| compound | symmetry | system | functional | remark | result |
|---|---|---|---|---|---|
| Rb3YNp2Te6 | C2/m | - | ML-r2SCAN+rVV10 | - | shear modulus G 18.3 GPa |
| WSr on top of SiO₂ | - | - | ML-r2SCAN | a learned potential made the glass | unrelaxed work of separation 2.52 J/m² |
| RhIn/Si(111) interface, with C segregated at the interface | - | - | ML-r2SCAN | - | interfacial energy 0.34 J/m² |
| LaRh2 on Si(001), with segregated Ba | - | - | ML-r2SCAN with HSE06 band edges | this method failed a lab check | Schottky barrier height for electrons 0.46 eV |
| Sm₂Mo₂C₃ | C2/m | - | ML-r2SCAN | - | bulk modulus B0 157 GPa |
| Na₅Mn₂AlF₁₂ | P1̄ | - | ML-r2SCANh | - | predicted band gap 4.20 eV |
| BeS(110) (F4̄3m)/Mo₂C(111) (Pbcn) interface, lattice match 2 | - | - | ML-r2SCAN+rVV10 | this method failed a lab check | work of separation 1.79 J/m² |
| Y3Pd7Ga2 | I4/mmm | - | ML-r2SCAN | - | free-carrier plasma frequency 3.70 eV |
| Ac₂ZnGeO₆ (311̄) | C2/m | - | ML-r2SCAN | - | E_vac − E_VBM 5.94 eV |
| beryllium in copper at 700 K | - | - | ML-r2SCAN | - | segregation free energy at grain boundaries (ΔF_seg) -0.40 eV |
| CoSb₂Te₅ | P3̄ | - | ML-r2SCAN+rVV10 | - | bulk modulus B0 32.1 GPa |
| amorphous Sb67Se23La8S2 | - | - | ML-r2SCAN+rVV10 | a learned potential made the glass | E 31.0 GPa |
| TmTaC₂ | Pnma | - | ML-r2SCAN | - | free-carrier plasma frequency 2.78 eV |
| a-As₄₅Se₅₅ | - | - | ML-r2SCAN+D3 | a learned potential made the glass | predicted band gap excluding tail states 1.67 eV |
| In₀.₃₇₅Ga₀.₆₂₅As₀.₇₅P₀.₂₅/In₀.₁₂₅Al₀.₁₈₇₅Ga₀.₆₈₇₅As heterojunction, pseudomorphic on Ge(110) | - | - | ML-HSE06 + SOC | this method failed a lab check | CBO (In₀.₁₂₅Al₀.₁₈₇₅Ga₀.₆₈₇₅As relative to In₀.₃₇₅Ga₀.₆₂₅As₀.₇₅P₀.₂₅) 0.19 eV |
| Y₂Ir₂In | P4/mbm | Inᵢ diffusion, path: the easiest | ML-r2SCAN on a learned potential's paths | - | diffusion barrier 0.46 eV |